# A fitted model's guesses

When RbNdO2 (space group R-3m, No. 166) (300 K) is calculated with ML-r2SCAN+rVV10, the frequency ω at which the normalized cumulative κL reaches 50% is 78 1/cm.
We ran ML-r2SCAN+U on K4Ti6Ga3Fe8O30 (space group Fdd2) and found that its energy gain of the FM state over the most stable alternative spin configuration is -143 meV per magnetic atom.
We ran ML-r2SCAN+rVV10 shifted to the HSE06 gap on PbF4 (space group Ccce, No. 68) and found that its direct absorption edge (α = 10 μm⁻¹) is 4.6 eV.
We ran ML-r2SCAN meta-GGA on Ca3Zr2TaN6 (space group C2/m, No. 12) and found that its Re εr at 633 nm wavelength is 5.
We ran ML-r2SCAN meta-GGA on ZrSc2Cu4P5 (space group C2/m, No. 12) and found that its reflectivity at 633 nm is 47 %.
We ran ML-r2SCAN meta-GGA on Zr6GeSb2 (space group P-62m, No. 189) and found that its σ_abs/V for a small spherical nanoparticle in water at λ = 700–1350 nm is 3.5 μm²/μm³.
We ran ML-r2SCAN+rVV10 on C11H9NpBr2O7 (space group P-1, No. 2) and found that its mdh* is 16 m0.
When Sc7Ir3 (space group P63mc) is calculated with ML-r2SCAN meta-GGA, the spectral width of the hyperbolic regime is 0.00 eV.